Neural-network predictions for known or invented materials.

an ML model of the study of adsorption in HSE06 (starting from r²SCAN's structures) gives the (101) surface of U2BN2 (space group I4/mmm) an adsorption energy of H by HSE06 of -0.72 eV.
ML-r²SCAN+rVV10 predicts that a-Zr–Te–S (29 at.% Zr, 63 at.% Te and 8 at.% S) (remark: a learned potential made the glass) has a formation energy of -0.61 eV/atom.
ML-r²SCAN+rVV10 predicts that the (10-1) surface of Bi2K6Se (space group C2/c, monoclinic) has an ionization potential of 2.30 eV.
ML-r²SCAN+rVV10 gives a-Ge–As–Se–S (29 at.% Ge, 30 at.% As, 21 at.% Se and 20 at.% S) (remark: a learned potential made the glass) a Young's modulus of 26.8 GPa.